Estimates, from a fitted model

# ML-estimated stiffness coefficient C12 [GPa]; ML-estimated melting temperature [K]; ML-estimated Knoop hardness [GPa]
Nb0.69Hf0.31 | 106 2143 2.80
CdN | 76 1018 3.74
V0.8Cr0.2 | 127 1921 3.51
EuZn13Sn | 42.4 984 3.82
Mo0.06Ta0.94C0.94 | 136 3839 20.8
Lu0.85Zn0.15 | 36.0 1465 1.38
Cr0.93Fe0.07 | 83 1931 6.8
NbSb (#225) | 85 1946 3.77